Surrogate-model predictions

β-Ga2O3 (space group C2/m), 1NN complex of In on the Ga sublattice with Re occupying one Ga site
functional: surrogate HSE06
remark: shallow levels aren't counted
ε(+1/0) referenced to the valence band edge: 3.59 eV

zinc-blende SiGe, In_Ge-F_i pair, an ordered alloy
functional: ML-HSE06
binding energy of the complex formed via In_Ge(-1) + F_i(-1) → In_Ge–F_i(-2): -0.23 eV

wurtzite BeO, Be vacancy beside substitutional S on the O sublattice
functional: surrogate HSE06
remark: shallow levels aren't counted
location of ε(+1/0) above the valence band edge: 1.89 eV

hafnon, HfSiO4, hafnium vacancy next to a manganese interstitial
functional: ML-estimated HSE06
binding energy (positive if they attract) (between neutral defects): 9.57 eV

monoclinic HfO2, complex of substitutional Al on the Hf site and B at a site normally held by Hf at nearest-neighbour separation
functional: ML-predicted HSE06
binding energy of the +2 complex: 1.57 eV

α-Al2O3 (space group R-3c), S occupying one O site and one N atom in place of a host O atom on neighbouring sites
functional: ML-estimated HSE06
binding energy for E_F pinned at mid-gap: 0.03 eV

wurtzite GaN, Cl_N-Co_i pair
functional: ML-estimated HSE06
remark: shallow levels aren't counted
location of ε(+3/+1) above the valence band edge: 2.39 eV

hexagonal La2O3 (space group P-3m1), Ti atom occupying a La site beside Sn substituting for La
functional: ML-HSE06
binding energy (positive if they attract) (between neutral defects): 1.24 eV

wurtzite ZnO, O_Zn-V_Zn complex
functional: ML-estimated HSE06
remark: shallow levels aren't counted
transition level above valence band (-1/-2): 2.17 eV

bixbyite In2O3, nearest-neighbour pair of one N atom in place of a host O atom and the Ca-on-In substitution
functional: surrogate HSE06
reaction energy gain for Ca_In(-1) + N_O(0) → Ca_In–N_O(-1): -0.11 eV

WSe2 (space group P63/mmc), migration of interstitial Sb, bulk 2H, charge 0
functional: ML-predicted r2SCAN
migration energy: 0.94 eV

HfZrO4 (space group Pc), Sc substituting for Hf paired with a Si_Zr substitution, an ordered alloy
functional: ML-HSE06
complex binding energy, Sc_Hf(-1) + Si_Zr(-2) → Sc_Hf–Si_Zr(-3): -0.13 eV

diamond, first-neighbour pair formed by an extra H atom between lattice sites and substitutional B on the C site
functional: ML-HSE06
remark: shallow levels aren't counted
ε(-1/-2) referenced to the valence band edge: 5.05 eV

m-ZrO2, nearest-neighbour configuration of Ca on the Zr sublattice and P occupying one Zr site
functional: ML-predicted HSE06
remark: shallow levels aren't counted
+1/-1 charge-state transition energy above the VBM: 1.32 eV

rock-salt MgO, Cd replacing a Mg atom paired with Cu substituting for Mg
functional: surrogate HSE06
remark: shallow levels aren't counted
+2/+1 ionization level above the VBM: 0.56 eV

2H-MoS2 (space group P63/mmc), nearest-neighbour configuration of a single Li interstitial and the Sc_Mo substitutional defect
functional: estimated HSE06
remark: shallow levels aren't counted
transition level for 0/-1 relative to the VBM: 0.23 eV

W, Te_W + V_W complex, bcc
functional: surrogate r2SCAN
energy barrier for diffusion (excluding formation): 2.26 eV

α-Ge, nearest-neighbor pair of a N_i interstitial and a Ga_Ge substitution
functional: ML-estimated HSE06
complex binding energy with E_F at the valence band's top: 0.75 eV

Ag, Mo_Ag–V_Ag pair, fcc
functional: ML-estimated r2SCAN
migration enthalpy: 0.72 eV

4H-SiC, I on C's site next to interstitial Co
functional: surrogate HSE06
energy released by the reaction I_C(+1) + Co_i(0) → I_C–Co_i(+1): 0.82 eV

tungstenite (WS2) (space group P63/mmc), Ti atom occupying a W site paired with the W vacancy
functional: ML-estimated HSE06
remark: shallow levels aren't counted
0/-1 level relative to the VBM: 0.06 eV

cubic BN, nearest-neighbor pair of a Re_B substitution and Cu on the B site
functional: ML-HSE06
remark: shallow levels aren't counted
E_C − ε(+2/+1): 5.66 eV

rutile GeO2 (space group P42/mnm), Al on Ge's site next to interstitial F
functional: surrogate HSE06
remark: shallow levels aren't counted
transition level above valence band (0/-1): 1.03 eV

rutile SnO2 (space group P42/mnm), P on the Sn sublattice and C substituting for O on neighbouring sites
functional: ML-HSE06
remark: shallow levels aren't counted
location of ε(+3/0) above the valence band edge: 2.45 eV

romarchite (SnO), Mn_i defect paired with a single O vacancy at nearest-neighbour distance
functional: surrogate HSE06
remark: shallow levels aren't counted
thermodynamic +2/+1 level above the valence band: 0.46 eV

cubic Y2O3, zinc at an yttrium site beside a niobium atom occupying an yttrium site
functional: estimated HSE06
charge-conserving binding energy for Nb_Y(+2) + Zn_Y(0) → Nb_Y–Zn_Y(+2): 0.51 eV

silicon, one Mo atom in place of a host Si atom next to the Sb_Si substitutional defect
functional: ML-estimated HSE06
binding energy (positive if they attract) (Mo_Si(+1) + Sb_Si(+1) → Mo_Si–Sb_Si(+2)): -0.27 eV

β-Si3N4, Se_N-Ti_Si complex
functional: estimated HSE06
remark: shallow levels aren't counted
(0/-1) level measured from the valence band maximum: 4.46 eV

zinc-blende ZnTe, nearest-neighbour pair of a single Zn vacancy and a single Ga atom replacing Zn
functional: ML-estimated HSE06
remark: shallow levels aren't counted
energy of the +1/0 transition above the valence band top: 0.07 eV

2H-AlN, nearest-neighbor pair of molybdenum substituting for aluminum and gallium at an aluminum site
functional: surrogate HSE06
remark: shallow levels aren't counted
transition level above valence band (0/-1): 4.65 eV

zinc-blende CdTe, nearest-neighbor pair of a Ba_Cd substitution and Ag on the Cd site
functional: ML-estimated HSE06
defect-pair binding energy for Ag_Cd(-1) + Ba_Cd(0) → Ag_Cd–Ba_Cd(-1): 0.05 eV

rhombohedral LaAlO3, complex of Ge replacing an Al atom and Mo replacing a La atom
functional: ML-predicted HSE06
binding energy (attraction positive) for Ge_Al(+1) + Mo_La(+1) → Ge_Al–Mo_La(+2): -0.03 eV